The following values are all machine-learning estimates of the named functional's results, rather than calculations or measurements. Some random noise has been added.

In the case of the nearest-neighbour configuration of a single Pt adatom and substitutional W on the Mo site in monolayer MoS2 (remark: all defects neutral), the pairwise binding energy from surrogate HSE06 is 1.44 eV.
The binding energy (drop in energy from two distant neutral defects to one neutral pair) for a pair of adjacent defects in CeO2 (Fm-3m) comprising C occupying one O site and one C atom in place of a host O atom, according to surrogate HSE06, is about 3.6 eV.
Using surrogate r2SCAN, we find that the interfacial segregation energy (energy at the preferred interface site, taking the semiconductor interior as zero) for an interstitial Sc atom sitting between the Mo (bcc) film and the Si(001) surface (remark: an idealized interface) is about -2.3 eV.
The relaxed work of separation that surrogate r2SCAN assigns to the Cr(110)-on-orthorhombic perovskite-type YAlO3(001) interface carrying N at a dose of 2.6e14 cm^-2 (remark: not checked against measurements) is 2.20 J/m2.
Surrogate r2SCAN segregation energy (negative when the best interface site is more stable than a site inside the semiconductor) for interstitial Ag at the junction of ZrSi (FeB type) and Ge(001) (remark: an idealized interface): about -1.9 eV.
For a system consisting of the Sn(100)/baddeleyite-type HfO2(001) interface after the addition of H at a coverage of 1/4 ML (remark: this method failed a lab check: a work of adhesion's change between two substrates), the surrogate r2SCAN+rVV10 relaxed separation work is 0.6 J/m².
Q: What is the surrogate r2SCAN+rVV10 relaxed interfacial work of separation for the CuAu(101)/cuprite-type Cu2O(111) interface with 0.62 ML of Cl (remark: this method failed a lab check: a work of adhesion's change between two substrates)? A: 1.6 J/m².
Property: vacancy-dopant cluster binding energy (amount by which the neutral cluster lies below all its isolated neutral parts); system: a complex of one vacancy and two Mg and one S on adjoining lattice sites in Si; surrogate HSE06 value: 6.3 eV.
Our surrogate HSE06 estimate of the pair binding energy for substitutional Sr on the Si site and Cl occupying one O site side by side in zircon, ZrSiO4 (remark: all defects neutral) is 6.3 eV.
We report the surrogate HSE06 pair stabilization energy (energy saved by combining two neutral defects into a neutral complex) for Ga occupying one In site with F substituting for P as its nearest neighbour in InP (F-43m) as 0.5 eV.
